ScPO4 (P3121), Cl on O's site
functional: ML-r2SCAN with HSE06 band edges
remark: further charges may be stable
(+/0) level relative to the valence band maximum: 4.68 eV